# Approximate values from a learned model (not calculations)

ML-r2SCAN run on TlAl₂F₉ (thallium aluminum fluoride) (No. 150) finished: hole eff. mass (c direction) = 8.2 m0
ML-r2SCAN run on SnBa₂Se₃F₂ (No. 122) finished: hole eff. mass (c direction) = 2.91 m0
ML-r2SCAN+rVV10 run on GaInTeS₂ (No. 36) finished: hole eff. mass (c direction) = 1.06 m0
ML-r2SCAN+rVV10 run on PoS (No. 19) finished: hole eff. mass (c direction) = 1.12 m0
ML-r2SCAN+rVV10 run on Cs2Na2TeS (P1) finished: hole eff. mass (c direction) = 3.9 m0
ML-r2SCAN+rVV10 run on Cd₂Cs₂BrCl₅ (No. 38) finished: hole eff. mass (c direction) = 3.7 m0
ML-r2SCAN+rVV10 run on MgLaPTe (R3m) finished: hole eff. mass (c direction) = 1.06 m0
ML-r2SCAN run on WPa₂Hf₃BaN₁₀ (No. 2) finished: hole eff. mass (c direction) = 2.08 m0
ML-r2SCAN+rVV10 run on LaY₃Te₆ (lanthanum yttrium telluride) (No. 11) finished: hole eff. mass (c direction) = 0.44 m0
ML-r2SCAN+rVV10 run on Cs₃VSe₄ (cesium vanadium selenide) (No. 31) finished: hole eff. mass (c direction) = 4.6 m0
ML-r2SCAN run on Sr₃Ce₃NpN₈ (strontium cerium neptunium nitride) (No. 166) finished: hole eff. mass (c direction) = 15.9 m0
ML-r2SCAN run on BaOHBr (No. 62) finished: hole eff. mass (c direction) = 4.1 m0
ML-r2SCAN run on Ru₄Ag₃Tl₈NaF₂₄ (No. 139) finished: hole eff. mass (c direction) = 20.8 m0
ML-r2SCAN+rVV10 run on Sn₂CdO₂IF (No. 58) finished: hole eff. mass (c direction) = 1.61 m0
ML-r2SCAN+rVV10 run on KTl2Co2SbO9 (P-1) finished: hole eff. mass (c direction) = 10.7 m0
ML-r2SCAN+U run on Ca₃YCrO₆ (calcium yttrium chromium oxide) (No. 167) finished: hole eff. mass (c direction) = 7.7 m0
ML-r2SCAN run on Na2LiCl3 (P-3m1) finished: hole eff. mass (c direction) = 3.3 m0
ML-r2SCAN+rVV10 run on ZnAl₂Te₄ (zinc aluminum telluride) (No. 121) finished: hole eff. mass (c direction) = 1.01 m0
ML-r2SCAN run on Hg₂Nb₄GeO₁₄ (No. 76) finished: hole eff. mass (c direction) = 5.0 m0
ML-r2SCAN+rVV10 run on LuAlS₃ (lutetium aluminum sulfide) (No. 36) finished: hole eff. mass (c direction) = 1.40 m0
ML-r2SCAN run on LaErGa₆O₁₂ (lanthanum erbium gallium oxide) (No. 9) finished: hole eff. mass (c direction) = 6.6 m0
ML-r2SCAN run on Dy₃FeInS₇ (dysprosium iron indium sulfide) (No. 173) finished: hole eff. mass (c direction) = 2.11 m0
ML-r2SCAN+rVV10 run on Cs2RbPuPaTe2Cl7 (C2/m) finished: hole eff. mass (c direction) = 6.8 m0
ML-r2SCAN run on LuYAl₂O₆ (lutetium yttrium aluminum oxide) (No. 31) finished: hole eff. mass (c direction) = 3.0 m0